a-Si<sub>0.69</sub>Zr<sub>0.16</sub>Ta<sub>0.15</sub>O<sub>x</sub>; ML-r²SCAN+rVV10 (remark: a learned potential made the glass); mass density 3.44 g cm⁻³